Calculated results with some random noise added

- monoclinic hafnium oxide, tin–tungsten defect pair (Sn_Hf–W_Hf): approximate DFT-HSE06 charge-state transition level (2−/3−) referenced to the VBM 6.19 eV